Machine-learning estimates, not calculations

{"compound": "Pm-3m KHgF3(100) on P-3m1 HfSe2(0001)", "method": "ML-estimated r2SCAN+rVV10", "work of separation [J/m2]": 0.34}